ML-r2SCAN with HSE06 band edges predicts that PdSb2 on SiGe(001) (remark: this method failed a lab check) has an electron Schottky barrier of 0.82 eV.
ML-r2SCAN with HSE06 band edges predicts that the interface between ErZn12 and SiGe (001) (remark: this method failed a lab check; 4f levels left out) has an electron Schottky barrier of 0.51 eV.
ML-r2SCAN with HSE06 band edges predicts that the interface between NiSb and 6H-SiC (000-1) (remark: this method failed a lab check) has an electron Schottky barrier of 1.32 eV.
ML-r2SCAN with HSE06 band edges predicts that the interface between ScRh and F-terminated diamond (001) (remark: this method failed a lab check) has an electron Schottky barrier of 0.54 eV.
ML-r2SCAN with HSE06 band edges predicts that MgY on Si(111) (remark: this method failed a lab check) has an electron Schottky barrier of 0.26 eV.
ML-r2SCAN with HSE06 band edges predicts that the interface between YIn and Ge (111) (remark: this method failed a lab check) has an electron Schottky barrier of 0.42 eV.
ML-r2SCAN with HSE06 band edges gives the interface between Nb6C5 and AlAs (001) (remark: this method failed a lab check) an electron Schottky barrier of 0.68 eV.
ML-r2SCAN with HSE06 band edges predicts that the interface between MgIn and ZnO (10-10) (remark: this method failed a lab check) has an electron Schottky barrier of -0.23 eV.